Machine-learning estimates, not calculations

- ZrO$_2$ (zirconia) (space group P4$_2$/nmc), Ge$_\text{i}$ diffusion, tetragonal, +4 charge state: ML-r²SCAN migration barrier 2.4 eV
- Ge (germanium) (space group Fd$\bar{3}$m), migration of the Sn$_\text{Ge}$–Va$_\text{Ge}$ pair, diamond-cubic, neutral: ML-r²SCAN migration barrier 1.12 eV
- TiO2 (space group I41/amd), Y migration by the vacancy mechanism, anatase, on Ti's site, paired with a vacancy of Ti, charge -5: estimated HSE06 migration barrier 2.31 eV
- BeO (beryllium oxide) (space group P6$_3$mc), Ta$_\text{i}$ diffusion, wurtzite, neutral: ML-predicted HSE06 migration barrier 1.86 eV
- SnO$_2$ (tin dioxide) (space group P4$_2$/mnm), Fe$_\text{i}$ diffusion, rutile, +1 charge state: surrogate r²SCAN migration barrier 0.25 eV
- Si (space group Fd-3m), Hf migration by the vacancy mechanism, diamond-cubic, on Si's site, paired with a vacancy of Si, charge +1: surrogate HSE06 migration barrier 2.35 eV
- YF3 (space group Pnma), Pd migration by the interstitial mechanism, orthorhombic, charge +3: ML-predicted HSE06 migration barrier 1.97 eV
- ZnTe (zinc telluride) (space group F$\bar{4}$3m), Nb$_\text{i}$ diffusion, zinc-blende, +2 charge state: ML-predicted r²SCAN migration barrier 1.5 eV
- AlAs (aluminum arsenide) (space group F$\bar{4}$3m), P$_\text{i}$ diffusion, zinc-blende, +1 charge state: ML-predicted HSE06 migration barrier 0.82 eV
- GaSb (gallium antimonide) (space group F$\bar{4}$3m), migration of the Zr$_\text{Ga}$–Va$_\text{Ga}$ pair, zinc-blende, -4 charge state: estimated r²SCAN migration barrier 2.02 eV
- BN (boron nitride) (space group P6$_3$/mmc), Be$_\text{i}$ diffusion, hexagonal, neutral: ML-r²SCAN migration barrier 0.33 eV
- HfSiO4 (space group I41/amd), Se migration by the interstitial mechanism, zircon-type, charge +6: estimated r²SCAN migration barrier 2.04 eV
- SnO (tin monoxide) (space group P4/nmm), Sb$_\text{i}$ diffusion, tetragonal, +3 charge state: ML-predicted r²SCAN migration barrier 1.09 eV
- SiO2 (space group P3221), Nb migration by the interstitial mechanism, α-quartz, charge +1: estimated r²SCAN migration barrier 0.95 eV
- CaF$_2$ (calcium fluoride) (space group Fm$\bar{3}$m), S$_\text{i}$ diffusion, fluorite-type, neutral: ML-estimated r²SCAN migration barrier 0.67 eV
- SiC (silicon carbide) (space group P6$_3$mc), migration of the N$_\text{Si}$–Va$_\text{Si}$ pair, 4H, -1 charge state: ML-estimated r²SCAN migration barrier 6.27 eV
- InP (indium phosphide) (space group F$\bar{4}$3m), Ru$_\text{i}$ diffusion, zinc-blende, +4 charge state: estimated HSE06 migration barrier 1.91 eV